TiCuAlSn (space group Pmmm)
functional: ML-r²SCAN
imaginary part of the interband dielectric function at 2 eV: 18.5

LaHfGa$_{6}$ (space group Imm2)
functional: ML-r²SCAN
imaginary part of the interband dielectric function at 2 eV: 31.1